Formula  Symmetry  Theory  Resistivity at 300 K [μΩ cm]
yttrium zirconium oxide (YZr2O3)  P-3m1, No. 164  ML-DFT (r2SCAN)  65